Values estimated by a neural network for known or invented materials (not simulated directly)

ML-r2SCAN and r2SCAN+rVV10 run on orthorhombic NaGaTeS (I212121, No. 24) finished: electronic permittivity = 5.34
ML-DFT (r2SCAN) run on tetragonal Hf2TiIr3Bi2Sb (I-4m2, No. 119) finished: electronic permittivity = 18.0
ML-hybrid DFT (HSE06) run on Ba3Si2Sn4As7P (P-1) finished: electronic permittivity = 10.7
ML-hybrid DFT (HSE06) run on tetragonal LiGaGeS4 (I-4, No. 82) finished: electronic permittivity = 4.72
ML-r2SCAN and r2SCAN+rVV10 run on rhombohedral N12H24IKO6 (R-3, No. 148) finished: electronic permittivity = 2.52
ML-hybrid DFT (HSE06) run on tetragonal BeSiB2N4 (I-42m, No. 121) finished: electronic permittivity = 4.50
ML-DFT (r2SCAN) run on orthorhombic CsGa3 (Pna21, No. 33) finished: electronic permittivity = 23.5
ML-DFT (r2SCAN) run on cubic CAs2 (P-43m, No. 215) finished: electronic permittivity = 10.6
ML-r2SCAN and r2SCAN+rVV10 run on In2Hg3Ge2O8 (P-1) finished: electronic permittivity = 5.05
ML-DFT (r2SCAN) run on In8Bi8O25 (P1) finished: electronic permittivity by r2SCAN = 5.62
ML-hybrid DFT (HSE06) run on tetragonal ScTiNbO6 (P42nm, No. 102) finished: electronic permittivity = 5.18
ML-DFT (r2SCAN) run on cubic Zr3GeO8 (P-43m, No. 215) finished: electronic permittivity by r2SCAN = 4.84